{"formula": "amorphous Ni66B34 oxynitride with 6% N", "xc": "ML-r²SCAN with HSE06's shift", "remark": "a learned potential made the glass; this method failed a lab check", "refractive index n at λ = 633 nm": 1.856}
{"formula": "amorphous Ti77C23 oxide", "xc": "ML-r²SCAN with HSE06's shift", "remark": "a learned potential made the glass; this method failed a lab check", "refractive index n at λ = 633 nm": 2.235}
{"formula": "amorphous Ti47Na36Si17 oxide", "xc": "ML-r²SCAN with HSE06's shift", "remark": "a learned potential made the glass; this method failed a lab check", "refractive index n at λ = 633 nm": 1.895}
{"formula": "amorphous Pb64Hf36 oxynitride with 16% N", "xc": "ML-r²SCAN with HSE06's shift", "remark": "a learned potential made the glass; this method failed a lab check", "refractive index n at λ = 633 nm": 2.347}